Learned estimates of DFT results for materials that may not exist.

formula  symmetry  method  hole DOS mass mdh [m_0]
TlZnYF6  Imma, No. 74  ML-DFT (r2SCAN)  6.1